{"formula": "Rb2PbZnBr4Cl2", "sg": "P21/c", "xc": "ML-HSE06", "predicted E_gap [eV]": 4.20}
{"formula": "ZnCuCs2Sb2", "sg": "Ibam", "xc": "ML-HSE06", "predicted E_gap [eV]": 0.00}
{"formula": "Sr2Cs2SbP", "sg": "P4mm", "xc": "ML-HSE06", "predicted E_gap [eV]": 1.88}
{"formula": "TlIn7Sb8S32", "sg": "I-4", "xc": "ML-HSE06+D3", "predicted E_gap [eV]": 2.29}
{"formula": "LaCaNaCl6", "sg": "P3", "xc": "ML-HSE06", "predicted E_gap [eV]": 6.25}
{"formula": "Sc2H12N4Cl3F3", "sg": "Pm", "xc": "ML-HSE06", "predicted E_gap [eV]": 6.17}
{"formula": "Be2ZrNa4GeO8", "sg": "Pbcn", "xc": "ML-HSE06", "predicted E_gap [eV]": 5.74}
{"formula": "PdZnCuO4", "sg": "Imma", "xc": "ML-HSE06", "predicted E_gap [eV]": 1.89}
{"formula": "Mg2BaSi2O7", "sg": "Pmn21", "xc": "ML-HSE06", "predicted E_gap [eV]": 6.39}
{"formula": "Li4O3", "sg": "Pnma", "xc": "ML-HSE06", "predicted E_gap [eV]": 5.04}
{"formula": "Cs2La2Ti3O10", "sg": "I4/mmm", "xc": "ML-HSE06", "predicted E_gap [eV]": 3.47}
{"formula": "Sr3WO5Br2", "sg": "Cmcm", "xc": "ML-HSE06", "predicted E_gap [eV]": 5.01}